Estimated by a model fitted to DFT

According to ML-r2SCAN, Se_i^-2 in La2O3 (hexagonal) has a rate-limiting migration barrier of 1.01 eV.